The numbers that follow are not calculations or measurements: all are machine-learned estimates of what the specified method would give. Some random noise has been added.

Our ML-HSE06 estimate of the pair dissociation energy (energy needed to split the neutral pair into isolated neutral defects) for the first-neighbour pair formed by a single Pt interstitial and substitutional Ni on the B site in zinc-blende BAs is 1.81 eV.
With exchange and correlation described by ML-HSE06, the neutral-state binding energy for one Y atom in place of a host C atom immediately neighbouring the Pd-on-C substitution in diamond is 2.2 eV.
Turning to interstitial Ru directly beside Au substituting for Sn in litharge-type SnO (remark: all defects neutral), the ML-HSE06 binding energy amounts to about 1.1 eV.
In the ML-HSE06 description of Li on the Si sublattice next to a vacancy on the O sublattice in zircon, ZrSiO4, the neutral complex binding energy is 7.9 eV.
With ML-HSE06, the pair stabilization energy (energy saved by combining two neutral defects into a neutral complex) for a complex of F substituting for P and a single O interstitial at nearest-neighbour separation in GaP is 2.6 eV.
Using ML-HSE06, we find that the binding energy (separated minus paired, all defects neutral) for an interstitial vanadium atom directly beside As at a site normally held by Te in ZnTe is about 2.3 eV.
In this work, the neutral complex binding energy for a pair of adjacent defects in La2O3 comprising substitutional Ga on the La site and Mg at a site normally held by La at the ML-HSE06 level is 1.01 eV.
Based on ML-HSE06, the neutral binding energy (referenced to the two isolated neutral defects, positive if pairing is favoured) for wurtzite ZnO with Sb occupying one Zn site sitting right next to the Si_O substitutional defect is estimated at about 2.5 eV.
Question: For interstitial Hf immediately neighbouring Fe on the Sc sublattice in Sc2O3 (remark: all defects neutral), what is the defect-defect binding energy in ML-HSE06? Answer: about 4.9 eV.
ML-HSE06 | a single Ta atom replacing Y immediately neighbouring a single Ag interstitial in Y2O3 | defect binding energy (pair and separate parts all uncharged, positive means bound) | 0.04 eV
What does ML-HSE06 give for the pair binding energy (neutral charge states, negative if unbound) of the H-on-F substitution next to one Pt atom in an interstitial position in fluorite CaF2? 5.10 eV.
At the ML-HSE06 level, the binding energy (drop in energy from two distant neutral defects to one neutral pair) for As on the Mo sublattice and a single Ru adatom side by side in monolayer MoS2 is about 3.81 eV.
The pair binding energy that ML-HSE06 assigns to zinc-blende ZnSe containing Cl on the Se sublattice and one B atom in an interstitial position as nearest neighbours (remark: all defects neutral) is 1.39 eV.
When the nearest-neighbour configuration of Sn substituting for Al and substitutional Br on the O site in α-Al2O3 is treated with ML-HSE06, the neutral binding energy (referenced to the two isolated neutral defects, positive if pairing is favoured) is 0.4 eV.
When one vanadium atom in an interstitial position as a nearest neighbour of substitutional Si on the O site in β-Ga2O3 is treated with ML-HSE06, the association energy (energy released on pairing, with all species neutral) is 1.36 eV.
Property: defect binding energy (pair and separate parts all uncharged, positive means bound); system: the Bi-on-O substitution as a nearest neighbour of one Ag atom in an interstitial position in Al2O3 (R-3c); ML-HSE06 value: 5.04 eV.
